# Values estimated by a neural network for real and hypothetical materials (not first-principles results)

We ran ML-r2SCAN on a learned potential's paths on tantalum vacancy (V_Ta) diffusion in orthorhombic ScTaW2C4 (Pmmn, orthorhombic) (path: the easiest) and found that its migration barrier is 4.4 eV. When interstitial Hg in Hg2Cd3SeS4 (Imm2) is calculated with ML-HSE (remark: further charges may be stable), the trap level E_t − E_v (0/+1) is 1.1 eV. When a potassium-on-barium substitution in orthorhombic BaTm2O4 (Pnma, orthorhombic) is calculated with ML-HSE (remark: further charges may be stable; 4f levels left out), the trap level E_t − E_v (0/+1) is 0.2 eV. We ran ML-r2SCAN+rVV10 on amorphous Hf61Zn39 oxide (remark: a learned potential made the glass) and found that its formation energy is -3.1 eV atom⁻¹. When monoclinic Pt3Si(110) grown on orthorhombic SrZnO2(101) is calculated with ML-r2SCAN+rVV10 (remark: this method failed a lab check), the ideal work of separation is 1.6 J m⁻². We ran ML-r²SCAN on amorphous Si0.61Ta0.35Ti0.04OxNy (N/(N+O) = 0.34) (remark: a learned potential made the glass) and found that its formation energy is -2.2 eV atom⁻¹. When orthorhombic BaCuScSe3 (Cmcm, orthorhombic) is calculated with an ML model of an optimally tuned hybrid with spin-orbit coupling, the estimated band gap E_g is 1.7 eV. When monolayer MoSe2 on PtTe2 is calculated with ML-r2SCAN+rVV10, the work per unit area to rigidly separate the interface is 0.3 J m⁻². When trigonal Gd2O2Se (P-3m1, trigonal) is calculated with ML-r2SCAN and HSE06, the static relative permittivity is 14. When the (10-11) hexagonal Sc2PbC surface (P63/mmc, hexagonal) is calculated with ML-r2SCAN+rVV10, the surface energy σ is 1.5 J m⁻². When Si as a dilute alloying solute in Ag is calculated with ML-r²SCAN, the E_sol relative to the pure solute element is 0.9 eV. We ran ML-r2SCAN+rVV10 with HSE06 band edges on the rhombohedral SrNiF6(11-20)/monoclinic Ga2O3(100) interface, lattice match 2 and found that its valence band step from the substrate to the film is -2.4 eV.